{"formula": "Y8NiSe4S3", "sg": "R-3m, No. 166", "xc": "ML-hybrid DFT (HSE06)", "estimated E_gap [eV]": 0.0}
{"formula": "Ba5AlIr2O11", "sg": "Pnma", "xc": "ML-hybrid DFT (HSE06)", "estimated E_gap [eV]": 1.1}
{"formula": "Sr3ZrTl2Sb4Se12", "sg": "Cm", "xc": "an ML model of an optimally tuned hybrid with spin-orbit coupling", "estimated E_gap [eV]": 1.0}
{"formula": "Na5TaO5", "sg": "C2/c, No. 15", "xc": "ML-hybrid DFT (HSE06)", "estimated E_gap [eV]": 4.3}
{"formula": "GdTa3O6", "sg": "P6322", "xc": "ML-HSE06+D3", "estimated E_gap [eV]": 2.2}
{"formula": "Li7ThPaS5O3", "sg": "P-3m1, No. 164", "xc": "ML-HSEsol", "estimated E_gap [eV]": 3.4}
{"formula": "Ni2Se", "sg": "Cmcm, No. 63", "xc": "ML-hybrid DFT (HSE06)", "estimated E_gap [eV]": 0.0}
{"formula": "PdAl6N4", "sg": "Cmcm, No. 63", "xc": "ML-hybrid DFT (HSE06)", "estimated E_gap [eV]": 0.0}
{"formula": "RbV10Fe10O33", "sg": "C2, No. 5", "xc": "ML-hybrid DFT (HSE06)", "estimated E_gap [eV]": 1.4}
{"formula": "KZnO2", "sg": "Cmcm, No. 63", "xc": "ML-GW (G0W0 from r²SCAN)", "estimated E_gap [eV]": 3.6}
{"formula": "NaAg2NbS4", "sg": "P-42m", "xc": "ML-hybrid DFT (HSE06)", "estimated E_gap [eV]": 2.6}
{"formula": "NaGa26As26I", "sg": "R3m, No. 160", "xc": "ML-HSEsol", "estimated E_gap [eV]": 1.0}
{"formula": "SrSnYAgNi2O6", "sg": "P21/m", "xc": "ML-hybrid DFT (HSE06)", "estimated E_gap [eV]": 1.9}
{"formula": "Y5Zr4Co4", "sg": "I4/m, No. 87", "xc": "ML-hybrid DFT (HSE06)", "estimated E_gap [eV]": 0.0}
{"formula": "ZrVO3", "sg": "Pnma, No. 62", "xc": "ML-hybrid DFT (HSE06)", "estimated E_gap [eV]": 2.3}
{"formula": "Ni5Cr(PS4)6", "sg": "R3", "xc": "ML-hybrid DFT (HSE06)", "estimated E_gap [eV]": 0.1}
{"formula": "SbBSeS3", "sg": "P-1", "xc": "ML-hybrid DFT (HSE06)", "estimated E_gap [eV]": 1.7}
{"formula": "Cd2Si3Se8", "sg": "P-4", "xc": "ML-hybrid DFT (HSE06)", "estimated E_gap [eV]": 2.9}
{"formula": "Ir2Rh4Pt", "sg": "R-3m, No. 166", "xc": "ML-hybrid DFT (HSE06)", "estimated E_gap [eV]": 0.0}
{"formula": "Pt6SnBi", "sg": "P4mm", "xc": "ML-hybrid DFT (HSE06)", "estimated E_gap [eV]": 0.0}
{"formula": "RhGaYF6", "sg": "C2, No. 5", "xc": "ML-hybrid DFT (HSE06)", "estimated E_gap [eV]": 2.4}
{"formula": "NpNbS2Br5Cl2", "sg": "Pccn, No. 56", "xc": "ML-hybrid DFT (HSE06)", "estimated E_gap [eV]": 2.0}
{"formula": "YAm4N5", "sg": "I4/m, No. 87", "xc": "ML-hybrid DFT (HSE06)", "estimated E_gap [eV]": 0.0}
{"formula": "LiVO2(OH)2", "sg": "P2/c, No. 13", "xc": "ML-hybrid DFT (HSE06)", "estimated E_gap [eV]": 4.4}
{"formula": "Ga2MoO6", "sg": "P2_1/c, No. 14", "xc": "ML-hybrid DFT (HSE06)", "estimated E_gap [eV]": 3.1}
{"formula": "Cs6CdF8", "sg": "Fm-3m, No. 225", "xc": "ML-hybrid DFT (HSE06)", "estimated E_gap [eV]": 6.3}
{"formula": "LiCa2ReN4", "sg": "C2/m, No. 12", "xc": "ML-hybrid DFT (HSE06)", "estimated E_gap [eV]": 3.0}
{"formula": "C12H13PbCl2N5", "sg": "P-1, No. 2", "xc": "ML-hybrid DFT (HSE06)", "estimated E_gap [eV]": 3.6}
{"formula": "Ni2CdGe", "sg": "Fm-3m, No. 225", "xc": "ML-hybrid DFT (HSE06)", "estimated E_gap [eV]": 0.0}
{"formula": "BiTiO3Br", "sg": "C2/m, No. 12", "xc": "ML-G0W0 with spin-orbit coupling", "estimated E_gap [eV]": 3.8}
{"formula": "Sc16MoHf15O48", "sg": "P312, No. 149", "xc": "ML-hybrid DFT (HSE06)", "estimated E_gap [eV]": 1.0}
{"formula": "BeSiN2", "sg": "Pna2_1, No. 33", "xc": "ML-evGW0", "estimated E_gap [eV]": 7.7}